Approximate values from a learned model (not simulated directly).

| Compound | Theory | Mass density (ρ) [g/cm³] |
|---|---|---|
| amorphous Si66La34 oxynitride with 21% N | an ML model of a learned potential | 4.1 |
| non-crystalline Ga$_{44.1}$O$_{35.2}$N$_{20.7}$ | an ML model of a learned potential | 4.4 |